Estimates from a network trained on simulations (not simulated directly).

With ML-DFT-r2SCAN, we obtain for Tc₂Ni₂Ag [P4/mbm, tetragonal] a shear modulus of elasticity of 82 GPa.

With ML-DFT-r2SCAN, we obtain for aluminum containing dissolved arsenic at 650 kelvin a free energy change per solute atom on segregation from the bulk to grain boundaries of -0.48 eV.

Calculations on ZrN(100)/Cu₂GeSe₃(010) with ML-r2SCAN+rVV10 with HSE06 band edges (remark: this method failed a lab check) yield an electron barrier height of 0.14 eV.

With ML-DFT-r2SCAN, we obtain for SmMgIn [P6̄2m, hexagonal] (remark: 4f levels left out) a predicted E_g of 0.00 eV.

Calculations on Al on Ge's site in Ge3N4 [Fd-3m] with ML-r2SCAN with HSE06 band edges (remark: further charges may be stable) yield an E(0/-) - E_VBM of 0.36 eV.

With ML-r2SCAN+rVV10, we obtain for amorphous Ga40Sn18Te42 (remark: a learned potential made the glass) a mass density of 5.63 g/cm³.

With ML-HSE06 with spin–orbit coupling, we obtain for an AlₓGa₁₋ₓAs (x = 0.375)/AlₓGa₁₋ₓAs (x = 0.6875) heterostructure, strained to GaP (001) (remark: this method failed a lab check) a conduction band step from the first layer to the second layer of -0.24 eV.

Calculations on Pm replacing Ag in AgAlP₂S₆ [Fdd2, orthorhombic] with ML-DFT-HSE06 (remark: further charges may be stable; 4f levels left out) yield an E(+/0) - E_VBM of 1.69 eV.

Calculations on InOs on amorphous HfO2 with 4.5 O/nm² between them with ML-DFT-r2SCAN (remark: a learned potential made the glass) yield an unrelaxed work of adhesion of 2.06 J m⁻².

Calculations on a Pt₂B(0001)/Na₂O(110) junction with ML-r2SCAN+rVV10 (remark: this method failed a lab check) yield a work per unit area to separate the interface into two free surfaces of 1.46 J m⁻².

With ML-DFT-r2SCAN, we obtain for NaKAl2F8 [C2221] an ε_elec from r2SCAN of 1.88.

Calculations on a neutral Nb-site vacancy in BaNb₈O₁₄ [Pbam, orthorhombic] (niobium chemical potential at its upper limit) with ML-DFT-r2SCAN yield an E_form of 3.81 eV.

Calculations on Ga₂SbAs₃ [P3m1, trigonal] with ML-DFT-r2SCAN yield an electrical resistivity at 300 K of 55 μΩ·cm.

Calculations on the Sn(100)–ML MoTe₂ interface with ML-r2SCAN+rVV10 yield a rigid work of separation of 0.42 J m⁻².

With ML-DFT-r2SCAN, we obtain for a neutral O-site vacancy in KCoB₃O₆ [C222₁, orthorhombic] (oxygen chemical potential at its upper limit) an E_form of 5.85 eV.

Calculations on the (100) BiZnCl₄ surface [P4/nnc, tetragonal] with an ML model of the study of adsorption in HSE06+D4 (starting from r2SCAN's structures) yield an E_ads of CO (HSE06+D4) of -0.24 eV.